Machine-learning estimates, not calculations

estimated r2SCAN+rVV10 gives P63/mmc C(0001) on I4/mmm CaO2(001) (remark: this method failed a lab check: work of separation) a work of separation of 0.32 J/m².
estimated r2SCAN+rVV10 predicts that an orthorhombic Ag3AsS4 (110)/wurtz-stannite Cu2HgSiSe4 (110) junction has a work of separation of 0.55 J/m².
estimated r2SCAN+rVV10 predicts that a hexagonal BeO (10-10)/tetragonal NiF2 (110) junction has a work of separation of 0.77 J/m².
estimated r2SCAN+rVV10 gives a fcc Au (100)/hexagonal WB2 (10-12) junction a work of separation of 3.04 J/m².
estimated r2SCAN+rVV10 gives a cubic Cu3Au (111)/cubic YZn (111) junction a work of separation of 3.25 J/m².
estimated r2SCAN+rVV10 predicts that a fcc Al (111)/cubic BaF2 (111) junction (remark: this method failed a lab check: work of separation) has a work of separation of 0.49 J/m².
estimated r2SCAN+rVV10 predicts that a Heusler Co2MnSn (100)/hexagonal WN (0001) junction has a work of separation of 5.69 J/m².
estimated r2SCAN+rVV10 predicts that a C15 LuIr2 (100)/orthorhombic GeSe (001) junction (remark: this method failed a lab check: work of separation) has a work of separation of 2.22 J/m².